Within ML-HSE06+SOC, Hg0.6875Mg0.3125Se/Cd0.3125Mg0.6875S0.625Se0.375 on Zn0.4375Cd0.5625Se(001) (remark: this method failed a lab check) is found to have a ΔEv (Hg0.6875Mg0.3125Se relative to Cd0.3125Mg0.6875S0.625Se0.375) of 0.98 eV.
the junction between Ga0.1875In0.8125As and In0.5625Al0.4375As0.625P0.375 on InP(110) was studied in ML-HSE06+SOC (remark: this method failed a lab check), where its ΔEv (In0.8125Ga0.1875As relative to In0.5625Al0.4375As0.625P0.375) equals 0.47 eV.
the junction between Ga0.6875Al0.3125P and Ga0.5In0.5As on AlP0.8125Sb0.1875(110) was studied in ML-HSE06+SOC (remark: this method failed a lab check), where its ΔEv (Al0.3125Ga0.6875P relative to In0.5Ga0.5As) equals -0.85 eV.
Within ML-HSE06+SOC, the junction between In0.25Al0.75As0.3125P0.6875 and CdSe on GaAs0.5625Sb0.4375(001) (remark: this method failed a lab check) is found to have a ΔEv (In0.25Al0.75As0.3125P0.6875 relative to CdSe) of 0.27 eV.
Within ML-HSE06+SOC, In0.1875Ga0.8125As0.5P0.5/GaAs0.8125P0.1875 on AlAs(001) (remark: this method failed a lab check) is found to have a ΔEv (In0.1875Ga0.8125As0.5P0.5 relative to GaAs0.8125P0.1875) of -0.14 eV.
Within ML-HSE06+SOC, the junction between Ge0.28125Si0.71875 and Ge0.3125Si0.6875 on Si0.5Ge0.5(001) (remark: this method failed a lab check) is found to have a ΔEv (Si0.71875Ge0.28125 relative to Si0.6875Ge0.3125) of -0.01 eV.
the junction between GaAs and Al0.8125Ga0.1875As0.6875Sb0.3125 on GaAs(110) was studied in ML-HSE06+SOC (remark: this method failed a lab check), where its ΔEv (GaAs relative to Al0.8125Ga0.1875As0.6875Sb0.3125) equals -0.14 eV.
Within ML-HSE06+SOC, the junction between Ga0.5In0.5As and In0.5Al0.25Ga0.25As on GaSb(001) (remark: this method failed a lab check) is found to have a ΔEv (In0.5Ga0.5As relative to In0.5Al0.25Ga0.25As) of 0.13 eV.
the junction between In0.5Al0.375Ga0.125P and In0.125Al0.625Ga0.25As0.5Sb0.5 on InP(001) was studied in ML-HSE06+SOC (remark: this method failed a lab check), where its ΔEv (In0.5Al0.375Ga0.125P relative to In0.125Al0.625Ga0.25As0.5Sb0.5) equals -0.65 eV.
Within ML-HSE06+SOC, the junction between InP and In0.125Al0.875P0.8125Sb0.1875 on InP(001) (remark: this method failed a lab check) is found to have a ΔEv (InP relative to In0.125Al0.875P0.8125Sb0.1875) of -0.21 eV.
Within ML-HSE06+SOC, the junction between InAs and Al0.8125In0.1875As on GaP(001) (remark: this method failed a lab check) is found to have a ΔEv (InAs relative to In0.1875Al0.8125As) of 0.72 eV.
Within ML-HSE06+SOC, the junction between In0.125Ga0.875As0.1875Sb0.8125 and InP on InP(001) (remark: this method failed a lab check) is found to have a ΔEv (In0.125Ga0.875As0.1875Sb0.8125 relative to InP) of 1.18 eV.
In0.25Al0.1875Ga0.5625As/In0.875Al0.125As on InP(001) was studied in ML-HSE06+SOC (remark: this method failed a lab check), where its ΔEv (In0.25Al0.1875Ga0.5625As relative to In0.875Al0.125As) equals -0.05 eV.
the junction between InP and GaP0.1875As0.8125 on InP(001) was studied in ML-HSE06+SOC (remark: this method failed a lab check), where its ΔEv (InP relative to GaAs0.8125P0.1875) equals -0.57 eV.
Within ML-HSE06+SOC, the junction between InAs and CdTe0.3125S0.6875 on InP(001) (remark: this method failed a lab check) is found to have a ΔEv (InAs relative to CdS0.6875Te0.3125) of 0.58 eV.
the junction between ZnTe0.6875Se0.3125 and InP on InP(001) was studied in ML-HSE06+SOC (remark: this method failed a lab check), where its ΔEv (ZnSe0.3125Te0.6875 relative to InP) equals 0.31 eV.
Within ML-HSE06+SOC, the junction between AlSb0.75P0.25 and Al0.3125In0.6875P on InAs(110) (remark: this method failed a lab check) is found to have a ΔEv (AlP0.25Sb0.75 relative to In0.6875Al0.3125P) of 0.44 eV.
Within ML-HSE06+SOC, the junction between ZnSe0.8125S0.1875 and Mg0.875Cd0.125S on GaAs(110) (remark: this method failed a lab check) is found to have a ΔEv (ZnS0.1875Se0.8125 relative to Cd0.125Mg0.875S) of 1.36 eV.
Within ML-HSE06+SOC, GaAs0.25Sb0.75/Si0.34375Ge0.65625 on Ge(110) (remark: this method failed a lab check) is found to have a ΔEv (GaAs0.25Sb0.75 relative to Si0.34375Ge0.65625) of 0.59 eV.
the junction between Cd0.0625Zn0.9375Te and Mg0.6875Zn0.3125Te on GaSb(001) was studied in ML-HSE06+SOC (remark: this method failed a lab check), where its ΔEv (Zn0.9375Cd0.0625Te relative to Zn0.3125Mg0.6875Te) equals 0.45 eV.
the junction between Ge and Ge0.1875Si0.8125 on Si0.5625Ge0.4375(001) was studied in ML-HSE06+SOC (remark: this method failed a lab check), where its ΔEv (Ge relative to Si0.8125Ge0.1875) equals 0.74 eV.
Within ML-HSE06+SOC, the junction between Ga0.125Al0.875As and Cd0.25Mg0.75S0.3125Se0.6875 on InAs(110) (remark: this method failed a lab check) is found to have a ΔEv (Al0.875Ga0.125As relative to Cd0.25Mg0.75S0.3125Se0.6875) of 1.45 eV.
the junction between Ge0.34375Si0.65625 and Ge on Si(001) was studied in ML-HSE06+SOC (remark: this method failed a lab check), where its ΔEv (Si0.65625Ge0.34375 relative to Ge) equals -0.70 eV.
the junction between Ge and GaSb0.4375As0.5625 on GaAs(001) was studied in ML-HSE06+SOC (remark: this method failed a lab check), where its ΔEv (Ge relative to GaAs0.5625Sb0.4375) equals 0.02 eV.